{"formula": "Y5CaSe6", "sg": "No. 12", "xc": "ML-DFT-r2SCAN", "colour CIELAB (L*)": 74}
{"formula": "Tl2Se3O7", "sg": "No. 2", "xc": "ML-DFT-r2SCAN", "hole density of states mass [m_e]": 5}
{"formula": "ZrY3S6", "sg": "No. 148", "xc": "ML-DFT-r2SCAN", "predicted gap slope with log volume [eV]": 1.1}
{"formula": "Ge4Cu3Si", "sg": "No. 25", "xc": "ML-DFT-r2SCAN", "size of the spin polarisation at Fermi level [%]": 2}